According to ML-r²SCAN+rVV10, hexagonal Sr3SnSe2S2 [P6_3/mmc, no. 194] has a CBM effective mass of 0.37 m_0. At the ML-DFT-r2SCAN level, the (11-21) surface of hexagonal intermetallic Mg3Pt3Au2Cu [P-62m, no. 189] shows a surface energy γ of 1.29 J/m². At the ML-DFT-r2SCAN level, monoclinic intermetallic Ca7Al7Pd3W3 [C2/m, no. 12] shows a predicted energy gap of 0.00 eV. According to ML-DFT-r2SCAN, orthorhombic intermetallic FeAgAl2 [Cmmm, no. 65] has a ħω_p of 3.80 eV. At the ML-r²SCAN+rVV10 level, the (001) surface of tetragonal Al3Cu3Sn4TeS13 [P-42m, no. 111] shows an ionisation energy of 5.57 eV. At the ML model of the study of a defect (r²SCAN+rVV10, against HSE06's band edges) level, the Fe interstitial in cubic Mg3CdSe4 (magnesium cadmium selenide) [P-43m, no. 215] (remark: further charges may be stable) shows a formation energy of the defect with the Fermi level at mid-gap, under growth conditions that favour it of 1.92 eV. At the ML-HSE06 + SOC level, HgZnTe (Hg fraction 0.5625)/Zn0.4375Cd0.0625Mg0.5Te, (001) orientation, at the in-plane lattice constant of In0.875Al0.125As (remark: this method failed a lab check) shows a band offset VBM(Hg0.5625Zn0.4375Te) − VBM(Zn0.4375Cd0.0625Mg0.5Te) of 0.69 eV. According to ML-r²SCAN+U, monoclinic MnAu2TeO6 [C2, no. 5] has a predicted energy gap of 0.35 eV.